Surrogate-model predictions

Formula  Theory  Work of separation [J/m²]
Ti3O(0001) (P-31c) deposited on TiW(111) (Fd-3m) [bcc (111)]  ML-predicted r2SCAN+rVV10  4.72